1. amorphous Ge27S50Se23: ML-r²SCAN+rVV10 (remark: a learned potential made the glass) gravimetric density 3.0 g/cm3
2. Ba₆SrZrWN₈(101) (No. 14): ML-DFT-r2SCAN ionization energy 1.8 eV
3. Fe₈₁Al₁₄Cu₅ amorphous alloy: ML-DFT-r2SCAN (remark: a learned potential made the glass) gravimetric density 7.0 g/cm3
4. Cu12Si12O37 (P1): ML-r²SCAN+U+rVV10 hole effective mass mh* 16 m_0
5. magnesium metaborate(120) (No. 21): ML-DFT-r2SCAN surface energy 0.8 J/m2
6. amorphous 61HfO₂–29.9Ga₂O₃–9.1SiO₂ (mol%): ML-DFT-r2SCAN (remark: a learned potential made the glass) static dielectric constant 14
7. Ba₀.₅Pb₀.₅Hf₀.₇₅Sn₀.₂₅O₃/KTa₀.₅Sb₀.₅O₃ heterojunction on Ca₀.₅Pb₀.₅HfO₃(001): an ML model of a dielectric-dependent hybrid + spin-orbit coupling (remark: this method failed a lab check) band offset VBM(Ba₀.₅Pb₀.₅Hf₀.₇₅Sn₀.₂₅O₃) − VBM(KTa₀.₅Sb₀.₅O₃) 0.8 eV
8. Ga₁₂NbO₂₀ (No. 197): ML-DFT-r2SCAN K0 180 GPa
9. Sr4MgGe3B2O14 (P1): ML-DFT-r2SCAN high-frequency dielectric constant 3.0
10. O₂Fe (No. 140): ML-DFT-r2SCAN ΔEf -1.2 eV atom⁻¹
11. amorphous Zr59W25Se9Hf7 oxide: ML-r²SCAN with HSE06's shift (remark: a learned potential made the glass; this method failed a lab check) predicted Tauc gap 4.2 eV
12. PaIr(010) (No. 63): ML-RPBE DFT-RPBE adsorption energy E_ads of C 2.4 eV
13. a-SiO₂/a-HfO₂ (oxide layer: 75% Ga + 25% Gd): ML-DFT-r2SCAN (remark: a learned potential made the glass; this method failed a lab check; the HfO2 is largely crystalline) Vth change -0.06 V
14. Hf₃SnO₈ (No. 166), temperature: 300: ML-DFT-r2SCAN directionally averaged lattice thermal conductivity κl at 300 K for a monoisotopic composition (Peierls–Boltzmann equation, r2SCAN) 9 W m⁻¹ K⁻¹
15. NdRhSn (P-62m): ML-DFT-r2SCAN plasma frequency ωp 3.0 eV
16. Au(111) contact to single-layer GeS: ML-r²SCAN+rVV10 with HSE06 band edges (remark: this method failed a lab check) ΦBn 1.3 eV
17. a-Hf₀.₄₅Ba₀.₄₂Sn₀.₁₃O₀.₆₄₇N₀.₆₂₂: ML-r²SCAN+rVV10 (remark: a learned potential made the glass) formation energy -2.3 eV atom⁻¹
18. VCo₅ (No. 12): ML-DFT-r2SCAN K0 200 GPa
19. Sr₇PbS₈ (No. 123): ML-r²SCAN+rVV10 ΔEf -2.3 eV atom⁻¹
20. ScGa₂ deposited on Cd₂SeTe(001): ML-DFT-r2SCAN interface energy per unit area 0.0 J/m2
21. InGaP (50% In)/In₀.₇₅Ga₀.₂₅As₀.₃₁₂₅P₀.₆₈₇₅ heterojunction on Ge(110): ML-HSE06 + spin-orbit coupling (remark: this method failed a lab check) band offset CBM(In₀.₇₅Ga₀.₂₅As₀.₃₁₂₅P₀.₆₈₇₅) − CBM(In₀.₅Ga₀.₅P) -0.3 eV
22. monolayer PtS2 on Co(0001): ML-r²SCAN+rVV10 work of adhesion W_adh for rigid separation 1.6 J/m2
23. CuPdAs₆ (No. 180): ML-DFT-r2SCAN predicted bandgap energy 0.0 eV
24. C₁₀H₂₄Ga₂I₆P₂(011) (No. 2): ML-r²SCAN+rVV10 ionization energy 5.7 eV